Estimated by a model fitted to DFT

Nb$_{5}$N$_{6}$(10$\bar{1}$0) (P6$_{3}$/mcm)/Nb$_{3}$Si(100) (P4$_{2}$/n) junction / ML-estimated r2SCAN+rVV10 / work of separation: 4.35 J/m²
CuS$_{2}$(100) (Pa$\bar{3}$)/SnF$_{4}$(001) (I4/mmm) junction / ML-estimated r2SCAN+rVV10 (remark: this method failed a lab check: work of separation) / work of separation: 0.36 J/m²
IrGe(011) (Pnma)/Ni(110) (Fm$\bar{3}$m) junction / ML-estimated r2SCAN+rVV10 / work of separation: 3.61 J/m²
FeRh(111) (Pm$\bar{3}$m)/YCu$_{5}$(0001) (P6/mmm) junction / ML-estimated r2SCAN+rVV10 / work of separation: 3.37 J/m²